Estimated by a model fitted to DFT

ML-estimated HSE06 predicts that the Ge-on-Zr substitution as a nearest neighbour of the Li_Zr substitutional defect in Hf0.5Zr0.5O2 in hafnia's polar orthorhombic form, with Hf and Zr in alternate (001) planes (remark: shallow levels aren't counted) has a transition level above valence band (0/-1) of 1.1 eV. ML-estimated HSE06 predicts that a nearest-neighbor pair of tin replacing a cadmium atom and chlorine on the tellurium site in cubic CdTe has a defect-pair binding energy for Cl_Te(+1) + Sn_Cd(+2) → Cl_Te–Sn_Cd(+3) of -0.63 eV. estimated HSE06 gives the 1NN complex of the Co_i defect with interstitial Cu in C in Fd-3m (remark: shallow levels aren't counted) a location of ε(+2/+1) above the valence band edge of 1.66 eV. ML-estimated HSE06 gives Nb at a Zr site next to substitutional P on the Zr sublattice in monoclinic ZrO2 a neutral-state association energy of 0.4 eV. surrogate r2SCAN gives the 0 state of Co interstitial in BN (zinc-blende) a migration enthalpy of 0.88 eV. ML-predicted r2SCAN predicts that the +2 state of interstitial Co in Al2O3 (θ-phase) has a migration energy of 0.46 eV. ML-estimated r2SCAN gives Re on interstitial sites [0] in WS2 in P63/mmc (bulk 2H) a migration barrier of 1.26 eV. ML-estimated HSE06 predicts that Ta on In's site next to Ta on In's site in bixbyite In2O3 has an equilibrium binding energy at mid-gap of -1.13 eV.